Machine-learning estimates, not calculations

With ML-predicted r2SCAN, we obtain for the Re interstitial in the +3 charge state in rock-salt MgO a migration barrier of 1.61 eV. Calculations on C on P's site next to a vacancy of Ga in 3C-GaP with ML-HSE06 (remark: shallow levels aren't counted) yield a distance of the +1/0 level below the conduction band of 1.81 eV. Calculations on Cr atom at an interstitial site in the 0 charge state in Ge (space group Fd-3m) (diamond-cubic) with ML-estimated HSE06 yield an energy barrier for diffusion (excluding formation) of 0.55 eV. Calculations on a single Fe interstitial in the first coordination shell of an extra Cu atom between lattice sites in silicon with surrogate HSE06 yield a binding energy (positive if they attract) (between neutral defects) of 0.42 eV. Calculations on diffusing Co interstitials [+1] in Y3Al5O12 (garnet) with surrogate r2SCAN yield a migration barrier of 0.74 eV. Calculations on the Mg_Hf-Be_i pair in monoclinic HfO2 with ML-HSE06 (remark: shallow levels aren't counted) yield a ε(0/-2) above the valence band maximum of 5.02 eV. With ML-estimated HSE06, we obtain for substitutional P on the O site and C on the Ga sublattice on neighbouring sites in β-Ga2O3 a binding energy of the 0 complex of 2.17 eV. With estimated r2SCAN, we obtain for interstitial Al atoms with charge +1 in ZrSiO4 (zircon-type) a hopping barrier for long-range diffusion of 1.24 eV. With surrogate HSE06, we obtain for C on Ga's site next to Sc on Ga's site in zinc-blende GaAs a binding energy (positive if they attract) (C_Ga(-1) + Sc_Ga(0) → C_Ga–Sc_Ga(-1)) of 0.3 eV. Calculations on the Si_O-Sr_i complex in antiferrodistortive SrTiO3 with surrogate HSE06 yield a binding energy (positive if they attract) (Si_O(0) + Sr_i(+2) → Si_O–Sr_i(+2)) of 0.29 eV. With ML-estimated HSE06, we obtain for the Hf_Al-Te_As pair in cubic AlAs (remark: shallow levels aren't counted) a ε(+1/0) referenced to the valence band edge of 1.93 eV. Calculations on a complex of F substituting for Ge and the As_Si substitutional defect at nearest-neighbour separation in zinc-blende SiGe (space group F-43m) (an ordered alloy) with surrogate HSE06 yield a stabilization energy of the pair in As_Si(+1) + F_Ge(-1) → As_Si–F_Ge(0) of 1.56 eV. Calculations on interstitial Ga atoms carrying total charge -1 in Al2O3 (space group C2/m) (θ-phase) with ML-predicted HSE06 yield a hopping barrier for long-range diffusion of 0.54 eV. With ML-predicted HSE06, we obtain for interstitial Li with the Ga_Zr substitutional defect as its nearest neighbour in monoclinic ZrO2 (remark: shallow levels aren't counted) a transition level above valence band (+1/0) of 0.57 eV. With estimated HSE06, we obtain for a nearest-neighbor pair of substitutional nitrogen on the oxygen sublattice and a N_O substitution in bixbyite Y2O3 a binding energy (positive if they attract) (N_O(0) + N_O(0) → N_O–N_O(0)) of 0.96 eV. Calculations on Sn(Si) diffusing via V(Si) in charge state -2 in SiC (3C) with ML-predicted r2SCAN yield a migration barrier of 3.7 eV.